ML estimates for possibly hypothetical materials (not calculations):

ML-r²SCAN run on BaLaY3Si3O13 in P-1 finished: ZPE = 76 meV/atom